Surrogate-model predictions

LaPt2(111) on top of Ta2GaC(0001) / estimated r2SCAN+rVV10 / W_sep 3.65 J m⁻²
CoAl(110) in contact with Ti-terminated Ti5Si3(10−11) (Mn5Si3 type) / estimated r2SCAN+rVV10 (remark: this method has passed no lab check, and failed one on pairs that react) / W_sep 3.53 J m⁻²
P213 RhSi(100) on I4/m Ti4O5(001) / estimated r2SCAN+rVV10 / W_sep 2.37 J m⁻²
Ni2Ge(100) on top of Nb5Si3(110) / estimated r2SCAN+rVV10 / W_sep 4.04 J m⁻²
SrSe(100) on top of Ca2AsI(0001) / estimated r2SCAN+rVV10 / W_sep 0.2 J m⁻²
Ti5Si3(10-10) on top of MgGeN2(010) / estimated r2SCAN+rVV10 (remark: this method failed a lab check: work of separation) / W_sep 3.07 J m⁻²
Nb(110) in contact with LiGaO2(100) (β-NaFeO2 type) / estimated r2SCAN+rVV10 (remark: this method failed a lab check: a work of adhesion's change between two substrates) / W_sep 2.43 J m⁻²
Fm-3m NaCl(100) on Pm-3m LaAlO3(110) / estimated r2SCAN+rVV10 / W_sep 0.43 J m⁻²